Approximate values from a learned model for real and hypothetical materials (not calculations)

ML-r2SCAN with HSE06 band edges run on orthorhombic HgBeS₂ (Pna2₁), substitutional lithium on the mercury site, in the growth that favours it most (remark: further charges may be stable) finished: E_form (E_F at midgap) = -0.10 eV
ML-r2SCAN with HSE06 band edges run on tetragonal ordered Ga₀.₇₅Al₀.₂₅P (I4̄2m), phosphorus monovacancy, in the growth that favours it most (remark: further charges may be stable) finished: E_form (E_F at midgap) = 2.90 eV
ML-r2SCAN with HSE06 band edges run on orthorhombic NaCuZrS₃ (Cmcm), copper monovacancy, in the growth that favours it most (remark: further charges may be stable) finished: E_form (E_F at midgap) = 0.25 eV
ML-r2SCAN+rVV10 with HSE06 band edges run on Mn5Fe2S8 (P2), S vacancy, in the growth that favours it most (remark: further charges may be stable) finished: E_form (E_F at midgap) = 2.36 eV